Output of a DFT surrogate for real and hypothetical materials.

MgIn₂VO₆ (magnesium indium vanadium oxide) (space group P1) by ML-r2SCAN+U -> vibrational Helmholtz free energy at 1000 K -202 meV per atom
Ba3YbW2O9 (space group P-3m1) by ML-r2SCAN -> smallest principal plasma frequency 0.67 eV
CoPbF4 (space group P-1) by ML-r2SCAN+U -> estimated dE_g^dir/d ln V 1.28 eV
larsenite (PbZnSiO₄) by ML-r2SCAN -> energy spacing of the two uppermost valence bands 0.001 eV
La-Ni-Cu compound La₇Ni₂Cu (space group P4/mbm) by ML-r2SCAN -> intensity reflection coefficient at 450 nm 58.6 %
Pd1 S3 Si4 (space group Pmmn) by ML-r2SCAN+rVV10 -> interband imaginary permittivity ε″ at 0.75 eV 5.02
Ag3 Al1 As1 P3 Sr3 (space group P4̄m2) by ML-r2SCAN+rVV10 -> elastic modulus c44 35.7 GPa
Sb2Ru3O5F18 (space group R-3c) by ML-r2SCAN+rVV10 -> universal anisotropy factor A_U 1.10
Cu2CdSnTe2S2 (space group C2), In on Cd's site by ML-HSE06 (remark: further charges may be stable) -> (0/+) defect level below the bottom of the conduction band 0.00 eV
RaRuO₃ (radium ruthenium oxide) (space group P321) by ML-r2SCAN -> saturation magnetisation μ_0M_s 0.007 T
In2 Te1 Y1 Zn2 (space group P3̄m1) by ML-r2SCAN -> unscreened Drude plasma energy 4.19 eV
CaNiO2 (space group Pmmn) by ML-r2SCAN+U shifted to the HSE06 gap -> Abbe coefficient 28.8
Sr₃Y₉Ti₃Si₂₅ (strontium yttrium titanium silicide) (space group R3̄m) by ML-r2SCAN -> Q_LSP (−ε′/ε″) at 633 nm 0.03
Pd-Ga compound PdGa₂ (space group Cmce) by ML-r2SCAN -> interband imaginary permittivity ε″ at 3 eV 15.5
Al1 Ba1 S4 Sb1 (space group P2₁/m) by ML-r2SCAN+rVV10 -> density of states effective mass of holes 3.61 mₑ
As1 Ra1 Se3 (space group P2₁/c), N_Se, under the most favorable growth conditions for the defect by ML-r2SCAN+rVV10 with HSE06 band edges (remark: further charges may be stable) -> charge-state +1 formation energy (E_F at the VB maximum) 3.14 eV